In place of calculations or measurements, all entries below give a machine-learned model's estimate of what the named method would yield. Some random noise has been added.

The ML-estimated r²SCAN value of the segregation energy (negative when the best interface site is more stable than a site inside the semiconductor) for selenium on a host lattice site placed at the Sr (fcc)-on-Ge(111) interface (remark: an idealized interface) is -1.7 eV.
Checked the ML-estimated r²SCAN segregation energy per atom (most stable interface position minus a position inside the semiconductor) for substitutional zinc on the Si site where Ta<sub>3</sub>Sn meets Si(110) (remark: an idealized interface) and got -2.3 eV.
The ML-estimated HSE value of the binding energy for neutral defects (positive = bound) for the bromine-oxygen pair (Br_Si–O_i) in Si is 1.50 eV.
In the ML-estimated HSE description of an Au–Pd defect pair (Au_Ge–Pd_i) in zincblende SiGe (F-43m, ordered alloy), the E_b (neutral pair from neutral constituents, positive = bound) is 1.35 eV.
The ML-estimated r²SCAN prediction for the work of separation (relaxed separated slabs minus the joined interface, per unit area, with the impurity on its preferred side) of a layer of Au(111) on a substrate of Ni<sub>2</sub>Si(210) (Co2Si type) with a sheet density of 5.6e14 chlorine atoms per cm² sandwiched between them (remark: not checked against measurements) is about 0.3 J/m2.
Our ML-estimated HSE estimate of the trapping energy (energy released when the neutral cluster binds one more neutral interstitial) for diamond-cubic Ge (Fd-3m) containing interstitial chlorine attached to the vacancy-dopant cluster SV is 2.88 eV.
We report the ML-estimated HSE association energy (positive = bound) for neutral pair from neutral constituents for Zr on Ge's site next to interstitial N in zinc-blende SiGe (F-43m, an ordered alloy) as about 2.54 eV.
The solute segregation energy (energy with the dopant at its preferred interface site less that with it in the semiconductor) for titanium at an interstitial site at the interface between NbGe<sub>2</sub> and SiGe(110) (remark: an idealized interface), according to ML-estimated r²SCAN, is -2.3 eV.
As for the Cd(0001)/Mo-terminated SrMoO<sub>3</sub>(001) (cubic perovskite type) stack with 6.4 atoms of fluorine per square nanometre between the layers (remark: not checked against measurements), the relaxed work of adhesion with ML-estimated r²SCAN comes out at 0.01 J/m2.
The predicted complex binding energy for neutral defects (energy released on pairing) for a Cr atom occupying a Ge lattice site complexed with an O interstitial in tetragonal germania, using ML-estimated HSE, is about 0.66 eV.
Note on the vacancy-dopant cluster Te2V in diamond-cubic Ge (Fd-3m) with the oxygen interstitial attached: interstitial trapping energy (energy before capture minus energy after, neutral charge states throughout) with ML-estimated HSE is 1.4 eV.
The entry for Tl (hcp) on Ge(111) with the W_i defect at the interface (remark: an idealized interface) records the ML-estimated r²SCAN dopant segregation energy (best interface site relative to the semiconductor interior, negative if the interface is preferred) as -1.59 eV.
We consider a single lithium adatom in the first coordination shell of an adsorbed nickel atom in 1L MoS<sub>2</sub> (remark: all defects neutral), for which the ML-estimated HSE binding energy is 1.3 eV.
